Properties predicted by machine learning for possibly hypothetical materials.

La5Y2Ni19Au2 (#99), interchange of one Ni atom and one Au atom, charge: 0 by ML-DFT (r2SCAN) → formation energy of a close antisite pair -0.08 eV
Cr5Se7 (C2/m), Se and Cr on each other's sites, charge: 0 by ML-r2SCAN+rVV10 → formation energy of a close antisite pair 4.59 eV
Ba3Al2S6 (#139), interchange of one Ba atom and one Al atom, charge: 0 by ML-DFT (r2SCAN) → formation energy of a close antisite pair 3.45 eV
ScSrZn4 (#71), interchange of one Sc atom and one Sr atom, charge: 0 by ML-DFT (r2SCAN) → formation energy of a close antisite pair 0.73 eV
Be2SnO4 (#74), interchange of one Sn atom and one Be atom, charge: 0 by ML-DFT (r2SCAN) → formation energy of a close antisite pair 2.13 eV
Bi2ZnO4 (#130), interchange of one Bi atom and one Zn atom, charge: 0 by ML-DFT (r2SCAN) → formation energy of a close antisite pair 1.94 eV
InZrSbO6 (Pmn21), In and Sb on each other's sites, charge: 0 by ML-DFT (r2SCAN) → formation energy of a close antisite pair 1.05 eV
SrGe2N2 (#105), interchange of one Sr atom and one Ge atom, charge: 0 by ML-DFT (r2SCAN) → formation energy of a close antisite pair 4.42 eV
Er2Si6TeC3 (#139), interchange of one Er atom and one C atom, charge: 0 by ML-DFT (r2SCAN) → formation energy of a close antisite pair 6.13 eV
Mg2FeO3 (#11), interchange of one Fe atom and one Mg atom, charge: 0 by ML-DFT (r2SCAN) → formation energy of a close antisite pair 0.42 eV
VC (Fm-3m), C and V on each other's sites, charge: 0 by ML-DFT (r2SCAN) → formation energy of a close antisite pair 11.64 eV
Ca4LaZn5P7 (#194), interchange of one Zn atom and one P atom, charge: 0 by ML-DFT (r2SCAN) → formation energy of a close antisite pair 2.79 eV
Y3PdAl3 (#47), interchange of one Pd atom and one Al atom, charge: 0 by ML-DFT (r2SCAN) → formation energy of a close antisite pair 0.59 eV
YBO2F2 (P-4m2), B and Y on each other's sites, charge: 0 by ML-DFT (r2SCAN) → formation energy of a close antisite pair 6.36 eV
Sr2TaN3 (#15), interchange of one Sr atom and one Ta atom, charge: 0 by ML-DFT (r2SCAN) → formation energy of a close antisite pair 4.02 eV
Sr2YRhO6 (P21/c), Sr and Y on each other's sites, charge: 0 by ML-DFT (r2SCAN) → formation energy of a close antisite pair 1.30 eV
SrGa4O7 (#15), interchange of one Sr atom and one Ga atom, charge: 0 by ML-DFT (r2SCAN) → formation energy of a close antisite pair 3.41 eV
W3Pt (#221), interchange of one W atom and one Pt atom, charge: 0 by ML-DFT (r2SCAN) → formation energy of a close antisite pair 0.83 eV
YGe2 (#139), interchange of one Ge atom and one Y atom, charge: 0 by ML-DFT (r2SCAN) → formation energy of a close antisite pair 2.84 eV
Si4Ir9Au3 (#143), interchange of one Au atom and one Si atom, charge: 0 by ML-DFT (r2SCAN) → formation energy of a close antisite pair 1.07 eV
AcTaO4 (#15), interchange of one Ta atom and one Ac atom, charge: 0 by ML-DFT (r2SCAN) → formation energy of a close antisite pair 4.56 eV
Ca3MoO5 (#4), interchange of one Ca atom and one Mo atom, charge: 0 by ML-r2SCAN+U → formation energy of a close antisite pair 2.28 eV
Ac2Al4O9 (#78), interchange of one Al atom and one Ac atom, charge: 0 by ML-DFT (r2SCAN) → formation energy of a close antisite pair 4.76 eV
SrBe8Cd7Sn16P32 (#81), interchange of one Cd atom and one Sn atom, charge: 0 by ML-r2SCAN+rVV10 → formation energy of a close antisite pair 0.35 eV
CoNiGaGe2 (#156), interchange of one Ga atom and one Co atom, charge: 0 by ML-DFT (r2SCAN) → formation energy of a close antisite pair 1.35 eV
Nb5CuB3 (#59), interchange of one B atom and one Cu atom, charge: 0 by ML-DFT (r2SCAN) → formation energy of a close antisite pair 2.03 eV
MgNi4Ag (#216), interchange of one Ag atom and one Mg atom, charge: 0 by ML-DFT (r2SCAN) → formation energy of a close antisite pair 0.08 eV
BaGd2NiO5 (#71), interchange of one Ba atom and one Gd atom, charge: 0 by ML-DFT (r2SCAN) → formation energy of a close antisite pair 2.19 eV
La4HfZrO10 (#62), interchange of one La atom and one Zr atom, charge: 0 by ML-DFT (r2SCAN) → formation energy of a close antisite pair 1.72 eV
Sc4W2Sn3C3 (#15), interchange of one Sn atom and one C atom, charge: 0 by ML-DFT (r2SCAN) → formation energy of a close antisite pair 4.19 eV
Ag2ZrTe3 (C2/m), Ag and Zr on each other's sites, charge: 0 by ML-r2SCAN+rVV10 → formation energy of a close antisite pair 1.72 eV
YZrGa (#129), interchange of one Y atom and one Ga atom, charge: 0 by ML-DFT (r2SCAN) → formation energy of a close antisite pair 2.66 eV